crystal, space group, system, functional, remark, result
Ga2S3, P-1, -, ML-r²SCAN and r²SCAN+rVV10, -, electronic permittivity 5.20
Nb3AlZn2Ir, P6_3mc, -, ML-DFT-r2SCAN, -, formation energy -0.40 eV per atom
PbRh2S4, Fd-3m, H interstitial, "an ML model of the study of a defect (r²SCAN, against HSE06's band edges)", further charges may be stable, "defect's formation energy in mid-gap, under the growth that favours it 1.41 eV"
Hf4O5, I4/m, "O diffusion via vacancies, path: the easiest", ML-r²SCAN on a learned potential's paths, -, migration barrier 2.31 eV
a-Ti16.9W6.2Hf4.4Si3.8O68.8, -, -, ML-DFT-r2SCAN, a learned potential made the glass, static dielectric constant 17.1
Pt3Si7, Im-3m, (111) surface, an ML model of the study of adsorption in HSE06 (starting from r²SCAN's structures), -, adsorption energy of O by HSE06 -0.88 eV
Ca3Lu2Ga5, Cmcm, (010) surface, ML-DFT-r2SCAN, -, adsorption energy of O by r2SCAN -1.82 eV
amorphous S89Ti11 oxide, -, -, ML-DFT-r2SCAN, a learned potential made the glass, static dielectric constant 7.8
C10H10CdI2N2Te2, C2/c, -, ML-r²SCAN+rVV10, -, estimated band gap 2.16 eV
BaLaNaRuO6, P1, -, ML-DFT-r2SCAN, -, formation energy -2.28 eV per atom
monolayer ZrSe3 contacted by Au(100), -, -, ML-r²SCAN+rVV10 with HSE06 band edges, this method failed a lab check, electron barrier 0.33 eV
Ba8In6Sn3PdRh4, Cmcm, -, ML-DFT-r2SCAN, -, estimated band gap 0.00 eV
palmierite-type Ba3V2O8, -, Si atom occupying a vanadium lattice site, ML-DFT-HSE06, further charges may be stable, transition level above valence band (0/-1) 1.17 eV
I41/a NbO2(100) on P2/c YTaO4(001), -, -, ML-r²SCAN+rVV10, this method failed a lab check, work of separation 1.36 J/m²
tetragonal Y2BiO2(103)/orthorhombic BaB2Se6(001) Schottky contact, -, -, ML-r²SCAN+rVV10 with HSE06 band edges, this method failed a lab check, electron barrier 0.93 eV
YCoIn, C2/m, (11-3) surface, ML-DFT-r2SCAN, -, surface energy 1.16 J/m²